Zr-Sr-Si-O glass (cation ratio Zr:Sr:Si = 60:24:16) by ML-r2SCAN+rVV10 (remark: a learned potential made the glass) → formation energy E_f -3.49 eV per atom
Al-Si-O glass (cation ratio Al:Si = 58:42) by ML-r2SCAN (remark: a learned potential made the glass) → predicted bandgap energy with band tails included 4.48 eV
Al-Si-Mg-O glass (cation ratio Al:Si:Mg = 56:35:9) by ML-r2SCAN (remark: a learned potential made the glass) → energy of formation -3.03 eV per atom
Pd on top of BP (110) by ML-r2SCAN → areal energy density of the interface -0.36 J m-2
triclinic Be₃MoN₄ [P-1], (0 0 1) face by ML-r2SCAN → surface energy σ 0.96 J m-2
orthorhombic Y₂Cu₃Ga₅ [Cmc2₁] by ML-r2SCAN → heat of formation -0.49 eV per atom
film of Li (110) on LaScO₃ (010) by ML-r2SCAN+rVV10 with HSE06 band edges → electron injection barrier 1.60 eV
monoclinic YTiInPd₄Rh₂ [C2] by ML-r2SCAN → plasma energy ħω_p 2.93 eV
ZrTiCu2Ge4 [P4mm] by ML-r2SCAN → shear modulus of elasticity 77 GPa
ZnCN₂ (100) (I-42d)/CaAl₄O₇ (100) (C2/c) heterointerface by ML-r2SCAN+rVV10 with HSE06 band edges → valence band lineup (ZnCN₂ measured from CaAl₄O₇) 0.98 eV
La2CdInSe5 [Cmc21] by ML-HSE06 → predicted energy band gap 0.00 eV
trigonal Rb₂GdYSe₄ [P-3m1] by ML-r2SCAN+rVV10 → electron band mass 0.66 m_0
trigonal ZrSnGeO₆ [P321] by ML-r2SCAN+U → heat of formation -2.50 eV per atom
orthorhombic SrNb₂O₄ [Pmma] by ML-r2SCAN → compression modulus 159 GPa
film of Ag (111) on Y₂Si₂O₇ (110) by ML-r2SCAN+rVV10 (remark: this method failed a lab check) → reversible work per unit area to separate the interface into two free surfaces 0.69 J m-2
cubic triuranium silicide (U₃Si) [Pm-3m], (2 1 1) face by ML-r2SCAN → surface energy σ 1.74 J m-2